Machine-learning estimates, not calculations

compound & functional & remark & result \\
\hline
Cu$_{2}$ZnSnS$_{4}$ (001) grown on TbN (100) & estimated r2SCAN+rVV10 & - & work of interfacial separation 1.48 J/m² \\
NbSe$_{2}$ (0001) grown on Ca$_{2}$ZnN$_{2}$ (001) & estimated r2SCAN+rVV10 & this method failed a lab check: work of separation & work of interfacial separation 0.85 J/m² \\
interface between Cd (0001) and PtCoO$_{2}$ (01$\bar{1}$2) (delafossite structure) & estimated r2SCAN+rVV10 & this method has passed no lab check, and failed one on pairs that react & work of separation (WoS) 1.44 J/m² \\
Bi$_{2}$Ti$_{4}$O$_{11}$ (201) grown on YOF (0001) & estimated r2SCAN+rVV10 & - & work of interfacial separation 0.68 J/m² \\
I4/mmm TaNi2(110) on I4/m Zr5Te4(110) & estimated r2SCAN+rVV10 & - & work of interfacial separation 1.95 J/m² \\
FeNi$_{3}$ (100) grown on RuIn$_{3}$ (101) & estimated r2SCAN+rVV10 & this method failed a lab check: work of separation & work of interfacial separation 3.01 J/m² \\
Ba$_{2}$MgWO$_{6}$ (100) grown on AgLaOS (102) & estimated r2SCAN+rVV10 & - & work of interfacial separation 1.38 J/m² \\
KCl (100) grown on InAs (100) & estimated r2SCAN+rVV10 & - & work of interfacial separation 0.35 J/m² \\
FeCo (110) grown on AuZn (110) & estimated r2SCAN+rVV10 & - & work of interfacial separation 3.39 J/m² \\
Ti$_{2}$O$_{3}$ (01$\bar{1}$2) grown on Ti$_{2}$AlC (0001) & estimated r2SCAN+rVV10 & - & work of interfacial separation 2.95 J/m² \\
Au (110) grown on Mo$_{2}$N (101) & estimated r2SCAN+rVV10 & - & work of interfacial separation 4.12 J/m² \\
Lu (10$\bar{1}$0) grown on LaZn$_{5}$ (10$\bar{1}$0) & estimated r2SCAN+rVV10 & - & work of interfacial separation 3.03 J/m² \\
BiCuS$_{2}$ (001) grown on Au$_{2}$O$_{3}$ (100) & estimated r2SCAN+rVV10 & - & work of interfacial separation 1.52 J/m² \\
Co$_{2}$FeSi (110) grown on NbP (001) & estimated r2SCAN+rVV10 & - & work of interfacial separation 4.5 J/m² \\
interface between Re (0001) and Pt-terminated PtCoO$_{2}$ (0001) (delafossite structure) & estimated r2SCAN+rVV10 & this method has passed no lab check, and failed one on pairs that react & work of separation (WoS) 6.42 J/m² \\
YPt$_{3}$ (110) grown on CoAl$_{2}$O$_{4}$ (100) & estimated r2SCAN+rVV10 & this method failed a lab check: work of separation & work of interfacial separation 2.52 J/m² \\
V$_{3}$B$_{2}$ (100) grown on TaNi$_{2}$ (001) & estimated r2SCAN+rVV10 & - & work of interfacial separation 5.26 J/m² \\
Al(001) on LiNbO3(11−20) (lithium niobate structure) & estimated r2SCAN+rVV10 & this method failed a lab check: a work of adhesion's change between two substrates & work of separation (WoS) 1.2 J/m² \\
BaSnO$_{3}$ (110) grown on InGaO$_{3}$ (0001) & estimated r2SCAN+rVV10 & - & work of interfacial separation 1.91 J/m² \\
δ-NbN (100) grown on Mo$_{2}$B (101) & estimated r2SCAN+rVV10 & - & work of interfacial separation 3.77 J/m² \\
Co$_{2}$MnGa (100) grown on Al (111) & estimated r2SCAN+rVV10 & - & work of interfacial separation 4.2 J/m² \\
Nd$_{2}$O$_{2}$Te (103) grown on RuSe$_{2}$ (100) & estimated r2SCAN+rVV10 & - & work of interfacial separation 0.88 J/m² \\
Re (10$\bar{1}$0) grown on MnSb (10$\bar{1}$0) & estimated r2SCAN+rVV10 & - & work of interfacial separation 2.91 J/m² \\
interface between Ca (111) and MoSi$_{2}$ (101) (molybdenum disilicide structure) & estimated r2SCAN+rVV10 & this method has passed no lab check, and failed one on pairs that react & work of separation (WoS) 2.35 J/m² \\